Estimated by a model fitted to DFT

Task: estimate the ML-predicted HSE result for a defect pair of H at the C position and K at the C position in 4H-silicon carbide (remark: shallow levels aren't counted).
Answer: transition level above valence band (-2/-3) 2.75 eV

Q: What does estimated HSE give for a defect pair of Ca at the In position and Y at the In position in cubic indium oxide (remark: shallow levels aren't counted)?
A: The transition level above valence band (0/-1) is 0.7 eV.